CaSrSi in P21/m | ML-r2SCAN meta-GGA | hole mass 0.92 m_e